Properties predicted by machine learning for possibly hypothetical materials (not first-principles results):

When a zinc sulfide (100) [F-43m]/germanium monosulfide (100) [Pnma] junction is calculated with ML-r²SCAN+rVV10 with HSE06 band edges, the valence band offset (ZnS relative to GeS) is -0.55 eV.